Estimated by a model fitted to DFT

With ML-estimated r2SCAN, we obtain for the -1 state of W_Be bound to a nearest-neighbour Be vacancy in BeO (P63mc) (wurtzite) a migration energy of 2.54 eV.

Calculations on La migration by the vacancy mechanism in ZnS (F-43m) (zinc-blende, on Zn's site, paired with a vacancy of Zn, charge -1) with ML-predicted r2SCAN yield a hopping barrier for long-range diffusion of 1.88 eV.

With ML-predicted r2SCAN, we obtain for interstitial Ar atoms, q = 0 in crystalline InGaZnO4, with Ga and Zn ordered in rows an activation energy for migration of 0.91 eV.

Calculations on substitutional Se on the As sublattice diffusing with a As vacancy with charge -2 in AlAs (F-43m) (zinc-blende) with ML-estimated r2SCAN yield a migration barrier of 2.94 eV.

With ML-predicted r2SCAN, we obtain for Cl hopping via vacancies in ZrO2 (P21/c) (monoclinic, on O's site, paired with a vacancy of O, charge -1) a hopping barrier for long-range diffusion of 2.83 eV.

With surrogate r2SCAN, we obtain for the 0 state of the Te interstitial in Y2O3 (bixbyite) a long-range migration barrier of 1.1 eV.

Calculations on Br_int in the +3 charge state in β-Si3N4 with surrogate r2SCAN yield an energy barrier for diffusion (excluding formation) of 0.52 eV.

Calculations on the interstitial Zr atom carrying total charge +2 in GaN (P63mc) (wurtzite) with estimated HSE06 yield a migration barrier of 1.86 eV.